Estimates for ideal, clean interfaces

[ML-predicted r2SCAN+rVV10] LaCu₂(101̄1)/K(110) interface: W_sep = 0.69 J/m²
[ML-predicted r2SCAN+rVV10] VNi₃(101)/BaAgSb(112̄0) interface (remark: this method failed a lab check: work of separation): W_sep = 2.5 J/m²
[ML-predicted r2SCAN+rVV10] YIr₂(110)/YGe(001) interface: W_sep = 3.09 J/m²
[ML-predicted r2SCAN+rVV10] Nd(0001)/Li₃P(101̄0) interface (remark: this method failed a lab check: work of separation): W_sep = 0.99 J/m²
[ML-predicted r2SCAN+rVV10] Fm-3m Pt(111) on P63/mmc Er(10-10): W_sep = 5.27 J/m²
[ML-predicted r2SCAN+rVV10] LaB₆(111)/NiTe₂(0001) interface: W_sep = 0.7 J/m²
[ML-predicted r2SCAN+rVV10] CuSe₂(001)/AlTi₄N₃(0001) interface: W_sep = 4.24 J/m²
[ML-predicted r2SCAN+rVV10] NiTe₂(0001)/LiZn(111) interface: W_sep = 0.94 J/m²
[ML-predicted r2SCAN+rVV10] Im-3 IrAs3(110) on Pn-3m Cu2O(110): W_sep = 1.67 J/m²
[ML-predicted r2SCAN+rVV10] PtCoO₂(011̄2)/NbAs(101) interface: W_sep = 2.66 J/m²
[ML-predicted r2SCAN+rVV10] AlTi₄N₃(0001)/zinc-blende BN(111)B interface (remark: this method failed a lab check: work of separation): W_sep = 3.82 J/m²
[ML-predicted r2SCAN+rVV10] CrB(021)/PdGa(110) interface: W_sep = 3.87 J/m²
[ML-predicted r2SCAN+rVV10] Rh(111) on W5Si3(101) (W5Si3 structure) (remark: this method has passed no lab check, and failed one on pairs that react): W_sep = 5.35 J/m²
[ML-predicted r2SCAN+rVV10] Zr(0001) on BeAl2O4(101) (olivine structure) (remark: this method failed a lab check: a work of adhesion's change between two substrates): W_sep = 2.27 J/m²
[ML-predicted r2SCAN+rVV10] Sb(011̄5)/ZnTe(111)B interface (remark: this method failed a lab check: work of separation): W_sep = 0.4 J/m²
[ML-predicted r2SCAN+rVV10] BaNbO₃(100)/ZrGe₂(010) interface: W_sep = 2.15 J/m²
[ML-predicted r2SCAN+rVV10] Ag(100)/NiSb(101̄1) interface: W_sep = 2.24 J/m²
[ML-predicted r2SCAN+rVV10] Al(100)/ZnSiAs₂(110) interface (remark: this method failed a lab check: work of separation): W_sep = 1.15 J/m²
[ML-predicted r2SCAN+rVV10] YAg(111)/Rb₂PtS₂(001) interface (remark: this method failed a lab check: work of separation): W_sep = 0.38 J/m²
[ML-predicted r2SCAN+rVV10] P63/m Nb3Se4(10-10) on P-3m1 PtTe2(0001): W_sep = 0.89 J/m²
[ML-predicted r2SCAN+rVV10] K₂PtS₂(001)/Pb₂ZrTiO₆(110) [perovskite (100)] interface: W_sep = 0.49 J/m²
[ML-predicted r2SCAN+rVV10] Cu(100)/TiO₂(112) (I4₁/amd) interface (remark: this method failed a lab check: work of separation): W_sep = 0.84 J/m²
[ML-predicted r2SCAN+rVV10] CaTiO₃(001)/LaTaO₄(001) interface: W_sep = 1.33 J/m²
[ML-predicted r2SCAN+rVV10] Cu(111) bonded to berlinite-structured GaPO₄(011̄2) (remark: this method failed a lab check: a work of adhesion's change between two substrates): W_sep = 0.88 J/m²